## BiO5RbSeY2 (space group No. 43)
ML-r2SCAN meta-GGA results
mean electron effective mass: 0.67 electron masses

## LiNa2Se (space group No. 166)
ML-r²SCAN+rVV10 results
shear modulus: 9.0 GPa

## ZnIn2Se2S2 (space group F-43m)
ML-r²SCAN+rVV10 results
hole mass: 0.82 m_e

## Rh3SV(010) (space group No. 9)
ML-r2SCAN meta-GGA results
work function: 4.70 eV

## Y2Zn15Al2 (space group R-3m)
ML-GGA-PBEsol results
resistivity at 300 K: 15.3 μΩ cm

## PPt2SiSr (space group No. 107)
ML-r2SCAN meta-GGA results
plasma frequency: 4.66 eV

## B8Mn3 (space group No. 194)
ML-r2SCAN meta-GGA results
predicted band gap: 0.00 eV

## β-(Al0.75Ga0.25)2O3/β-Ga2O3 heterojunction, coherently strained to (001)-oriented β-AlIn0.25Ga0.75O3
an ML model of a dielectric-dependent hybrid + SOC results
remark: this method failed a lab check
electron barrier from the first layer into the second: -1.32 eV

## crystalline Zr3Mg on amorphous ZrO2
ML-r2SCAN meta-GGA results
remark: a learned potential made the glass; this method failed a lab check
effective work function: 3.55 eV

## Li4P2Sr (space group No. 166), Bi_Li
ML-r²SCAN with HSE06 band edges results
remark: further charges may be stable
transition level above valence band (+1/0): 1.11 eV

## Al9CaNi2(001) (space group No. 141)
ML-r2SCAN meta-GGA results
surface energy: 1.04 J/m²

## La3O6Zn (space group No. 36)
ML-r2SCAN meta-GGA results
shear modulus: 37.9 GPa